Machine-learning estimates, not calculations

Q: What does surrogate r²SCAN+rVV10 give for cubic silver molybdate (110) with a hexagonal tantalum diboride (101̄2) overlayer (remark: this method failed a lab check: work of separation)?
A: The interfacial work of separation is 2.78 J m⁻².

Q: What does surrogate r²SCAN+rVV10 give for cubic VTc(111) with a cubic Nb₃Te(111) overlayer?
A: The interfacial work of separation is 5.52 J m⁻².